Q: What does ML-r2SCAN+rVV10 with HSE06 band edges give for Ag on Cd's site in AgCdInSe3 (space group Cm) (remark: further charges may be stable)?
A: The acceptor level (-/0) above E<sub>v</sub> is 0.11 eV.

Q: What does ML-r²SCAN give for the Pt<sub>3</sub>Th<sub>4</sub>Si(10-1) surface (space group C2/m, monoclinic)?
A: The OOH adsorption energy using the regularized-restored SCAN (r²SCAN) functional is 1.54 eV.

Q: What does ML-r²SCAN give for amorphous Si93Sc7 oxynitride with 20% N (remark: a learned potential made the glass)?
A: The energy of formation is -2.51 eV per atom.

Q: What does ML-r²SCAN give for Zn<sub>2</sub>MnTa<sub>3</sub>C (space group F-43m, cubic)?
A: The ΔE<sub>f</sub> is -0.28 eV per atom.

Q: What does ML-r2SCAN+rVV10 with HSE06 band edges give for F on S's site in Mg4Te3S (space group Pmn21) (in the growth that favours it most) (remark: further charges may be stable)?
A: The midgap formation energy is 1.17 eV.

Task: estimate the ML-r²SCAN result for the SnGe<sub>7</sub>Si<sub>16</sub>S<sub>48</sub>(010) surface (space group C2, monoclinic).
Answer: surface formation energy 0.42 J/m²

Q: What does ML-r2SCAN+rVV10 give for monolayer PbI2 on VTe2?
A: The unrelaxed work of adhesion is 0.20 J/m².

Q: What does ML-r²SCAN give for the TaTlS<sub>3</sub>(101) surface (space group Pnma, orthorhombic)?
A: The surface formation energy is 0.18 J/m².

Q: What does ML-r²SCAN give for TiY<sub>6</sub>Si (space group Pmmn, orthorhombic)?
A: The ΔE<sub>f</sub> is -0.15 eV per atom.

Task: estimate the ML-r²SCAN result for the Rh<sub>2</sub>SrP<sub>4</sub>(101) surface (space group I4/mmm, tetragonal).
Answer: electron work function 3.33 eV

Task: estimate the ML-r2SCAN+U result for Ag2GeWS2O2 (space group I-4) (remark: without LO-TO splitting).
Answer: highest Γ-point phonon frequency 743 cm⁻¹

Q: What does ML-r²SCAN give for W3Au on amorphous Al2O3 (remark: a learned potential made the glass; this method failed a lab check)?
A: The WF_eff is 4.42 eV.

Q: What does ML-r²SCAN give for the Ta<sub>3</sub>LaN<sub>4</sub>(010) surface (space group Cmmm, orthorhombic)?
A: The surface formation energy is 1.11 J/m².

Task: estimate the ML-HSE06 result for amorphous Si56Ta44 oxynitride with 24% N (remark: a learned potential made the glass).
Answer: estimated gap with tail states 3.47 eV

Task: estimate the ML-r²SCAN result for Pt5Rh4Zn (space group C2/m).
Answer: bare plasma frequency ω<sub>pl</sub> 4.59 eV

Task: estimate the ML-r2SCAN+rVV10 on a learned potential's paths result for Ge vacancy (V<sub>Ge</sub>) diffusion in GeSb<sub>4</sub>Se<sub>7</sub> (space group P-3m1, trigonal) (ion charge: 2, path: the easiest).
Answer: migration energy ΔE<sub>m</sub> 1.38 eV